compound  symmetry  theory  static permittivity
K3LuSb2O6  P-3m1  ML-r2SCANh  8.9
Zn2TeSe5  Cm  ML-r2SCAN and r2SCAN+rVV10  16.8